ML estimates for real and hypothetical materials (not simulated directly)

| compound | symmetry | method | width of hyperbolic range [eV] |
|---|---|---|---|
| Dy2Zr3Cu6Ir5 | Fddd | ML-r²SCAN | 0.000 |
| Ni3Zn2Si | Cmmm | ML-r²SCAN | 0.000 |
| Ca3CePd8 | R3m | ML-r²SCAN | 0.000 |
| Nb3Al10SnMo3 | R32 | ML-r²SCAN | 0.000 |
| TmPdGe | Imm2 | ML-r²SCAN | 0.000 |
| Li6MgPb2 | P-3m1 | ML-r²SCAN | 0.000 |
| GePtAl | P-6m2 | ML-r²SCAN | 0.000 |
| OSnBi2 | I-42d | ML-r²SCAN+rVV10 | 0.000 |
| Ca2Ni3ZnC4 | P-4m2 | ML-r²SCAN | 0.000 |
| Ag5AuZn6 | Immm | ML-r²SCAN | 0.000 |
| Y18Ti2Al10Te6Se7 | Pmma | ML-r²SCAN+rVV10 | 0.000 |
| Y2HfMg | P4/mmm | ML-r²SCAN | 0.000 |